Rough figures, taken from calculations and perturbed at random

crystal, space group, case, theory, "binding energy Eb for n-type limit, EF = Ec (energy released on pairing) [eV]"
wurtzite gallium mononitride, "P63mc, #186", zinc–carbon complex (Zn_Ga–C_N), approximate DFT-HSE06, -0.57